Estimates only: a machine-learned model predicted what each named method would give, and no value below is a calculation or measurement. Some random noise has been added.

If ML-estimated HSE06 is used for the Ge_Ti substitutional defect directly beside a single As atom replacing O in TiO2 (I41/amd), the resulting neutral complex binding energy is 0.8 eV.
Checked the ML-estimated HSE06 neutral complex binding energy for the Y_Sn substitutional defect next to the S_O substitutional defect in SnO2 and got 0.0 eV.
According to ML-estimated r2SCAN, the interface segregation energy (lowest-energy interface site minus semiconductor bulk site) for the amorphous HfO1.22N0.52/SiGe(001) interface with C on a host lattice site (remark: an idealized interface; a learned potential made the glass) equals -1.4 eV.
For one S atom in an interstitial position and W at an interstitial site in adjacent positions in the SiGe lattice, the ML-estimated HSE06 neutral-pair binding energy is 0.63 eV.
Note that the ML-estimated HSE06 defect-pair binding energy (all species neutral, positive for attraction) for one P atom in place of a host Ge atom immediately neighbouring one Be atom in place of a host Ge atom in SiGe is about 1.3 eV.
For an overlayer of Cd(0001) on litharge-type SnO(001) with H impurities at 8.7e14 cm⁻² at the buried interface (remark: this method failed a lab check: a work of adhesion's change between two substrates), ML-estimated r2SCAN+rVV10 gives the relaxed interfacial work of separation as 0.23 J/m².
Modelling Pt(111) deposited over C at 0.27 monolayer coverage on rock salt-type LiCl(110) (remark: not checked against measurements) with ML-estimated r2SCAN, one finds that the relaxed separation work is 0.2 J/m².
Within the ML-estimated r2SCAN approximation, the work of adhesion (energy per area to part the interface into relaxed surfaces, leaving the impurity where the energy is lower) for a film of Rh(111) on HfO2(001) (tetragonal zirconia structure) with a sheet density of 9.2e14 H atoms per cm² at the interface (remark: not checked against measurements) takes the value 0.33 J/m².
According to ML-estimated HSE06, the neutral complex binding energy for an extra Cr atom between lattice sites and Zr at an interstitial site in adjacent positions in the SiGe lattice equals about 1.1 eV.
Modelling the Ta_Ga substitutional defect paired with the Se_As substitutional defect at nearest-neighbour distance in zinc-blende GaAs (remark: all defects neutral) with ML-estimated HSE06, one finds that the defect-pair binding energy is about 0.90 eV.
Checked the ML-estimated r2SCAN work of separation (relaxed, with the impurity staying on whichever surface gives the lower energy) for Sc(0001)/TiSi-ended Mn5Si3-type Ti5Si3(0001) with Mn at a dose of 3.5e14 cm^-2 between film and substrate (remark: not checked against measurements) and got 3.2 J/m².
We consider a single Ni interstitial at the interface of Si(111) with an overlayer of Yb3Ge5 (remark: an idealized interface), for which the ML-estimated r2SCAN interface segregation energy is about -0.3 eV.
Within ML-estimated HSE06, the binding energy (cost of moving the two defects far apart, all species neutral) for a single C interstitial as a nearest neighbour of one F atom in an interstitial position in bulk 2H-MoS2 comes to 0.4 eV.
As for C on the Si sublattice located at the Si(111)/Sn boundary (remark: an idealized interface), the solute segregation energy (energy with the dopant at its preferred interface site less that with it in the semiconductor) with ML-estimated r2SCAN comes out at -0.11 eV.
For the pair stabilization energy (energy saved by combining two neutral defects into a neutral complex) of the first-neighbour pair formed by the Ca-on-Ge substitution and W occupying one Ge site in germanium, ML-estimated HSE06 yields 1.7 eV.
Applied to substitutional Cu on the Y site and Bi at a site normally held by O on neighbouring sites in bixbyite Y2O3, ML-estimated HSE06 gives the pair binding energy (neutral charge states, negative if unbound) as 3.8 eV.
Evaluating the neutral binding energy (referenced to the two isolated neutral defects, positive if pairing is favoured) for Ge (Fd-3m) containing substitutional Ni and Zn occupying one Ge site as nearest neighbours with ML-estimated HSE06 gives 0.05 eV.
Here the capture energy (drop in energy on adding one neutral interstitial to the neutral cluster) for an interstitial C atom added to the vacancy-dopant cluster C3V in Ge is given by ML-estimated HSE06 as 4.8 eV.
